Machine-learning estimates, not calculations

With ML-estimated HSE06, we obtain for the nearest-neighbour pair of the Sb_Al substitutional defect and Sb at a site normally held by Al in rhombohedral LaAlO3 a binding energy (positive if they attract) (Sb_Al(+2) + Sb_Al(+2) → Sb_Al–Sb_Al(+4)) of -0.51 eV.
Calculations on the As_O-Zn_Ga pair in beta-Ga2O3 with estimated HSE06 yield a binding energy of the +4 complex of 2.93 eV.
Calculations on F substituting for O with Cu at an interstitial site as its nearest neighbour in alpha-quartz SiO2 [P3221] with surrogate HSE06 (remark: shallow levels aren't counted) yield a E(+3/+2) − E_VBM of 0.61 eV.
With ML-HSE06, we obtain for an extra, interstitial chromium atom beside chlorine substituting for carbon in zinc-blende SiC (remark: shallow levels aren't counted) an energy of the +5/+4 transition above the valence band top of 0.01 eV.
With ML-estimated HSE06, we obtain for Sn on the Ga site paired with Ti replacing a Ga atom in α-GaN a neutral-state association energy of 0.05 eV.
With surrogate HSE06, we obtain for B at a site normally held by Hf in the first coordination shell of a vacancy on the O sublattice in m-HfO2 a binding energy (positive if they attract) (Fermi level at the host's own trapped hole's level) of 0.74 eV.
With ML-predicted HSE06, we obtain for S on the Te sublattice paired with Cu at a site normally held by Cd at nearest-neighbour distance in zinc-blende CdTe [F-43m] an energy gain upon Cu_Cd(0) + S_Te(0) → Cu_Cd–S_Te(0) of 0.03 eV.
With ML-HSE06, we obtain for a H atom at an interstitial site beside an Al atom occupying an O site in θ-Al2O3 (remark: shallow levels aren't counted) a thermodynamic charge transition level (+4/+2) from the valence band of 2.44 eV.